Task: estimate the ML-r²SCAN with HSE06 band edges result for Si replacing Al in 3C-aluminium nitride (remark: further charges may be stable).
Answer: transition level ε(0/+) measured from the VBM 4.45 eV